Output of a DFT surrogate for real and hypothetical materials (not first-principles results).

InGaSe (space group Cmcm) by ML-HSE => predicted band gap 0.00 eV
Cs2GaBSe4 (space group C2) by ML-HSE => predicted band gap 3.30 eV